Predictions of a model fitted to DFT for materials that may not exist

- NbCs₂FrSe₄ (I-42m): ML-r2SCAN+rVV10 spin-orbit-corrected formation energy per atom -1.30 eV atom⁻¹
- Ti2W3Al3 (Pmmm): ML-r²SCAN spin-orbit-corrected formation energy per atom -0.18 eV atom⁻¹
- Hg₂₁ZnAs₉Cl₂O₂₈F₇ (P6₃mc): ML-r²SCAN spin-orbit-corrected formation energy per atom -1.04 eV atom⁻¹
- HfZn5CuRu (P21/m): ML-r²SCAN spin-orbit-corrected formation energy per atom -0.18 eV atom⁻¹
- La15V3S20 (Cmc21): ML-r2SCAN+rVV10 spin-orbit-corrected formation energy per atom -2.26 eV atom⁻¹
- Mn₂Rh₃Nb₃ (Pmmm): ML-r²SCAN spin-orbit-corrected formation energy per atom -0.33 eV atom⁻¹
- Au₄InV₂Mg₂ (P2₁): ML-r²SCAN spin-orbit-corrected formation energy per atom -0.34 eV atom⁻¹
- Pd₁₂Ti₃Ca (P4/mmm): ML-r²SCAN spin-orbit-corrected formation energy per atom -0.64 eV atom⁻¹
- CoNi3Ge3Sb9 (R-3): ML-r²SCAN spin-orbit-corrected formation energy per atom -0.09 eV atom⁻¹
- Rh₆W₆C (Ibam): ML-r²SCAN spin-orbit-corrected formation energy per atom -0.14 eV atom⁻¹
- BaVB₂Os₉RhW₃ (R3m): ML-r²SCAN spin-orbit-corrected formation energy per atom -0.10 eV atom⁻¹
- MoTiV₁₄ (Cmmm): ML-r²SCAN spin-orbit-corrected formation energy per atom 0.00 eV atom⁻¹
- Ba2CdWO6 (P-1): ML-r2SCAN+U spin-orbit-corrected formation energy per atom -2.68 eV atom⁻¹
- AuPdCo₂ (Fmmm): ML-r²SCAN spin-orbit-corrected formation energy per atom 0.06 eV atom⁻¹
- CoNb₂Hf (P4/mmm): ML-r²SCAN spin-orbit-corrected formation energy per atom -0.03 eV atom⁻¹
- AgGaLi₃ (P2₁/m): ML-r²SCAN spin-orbit-corrected formation energy per atom -0.26 eV atom⁻¹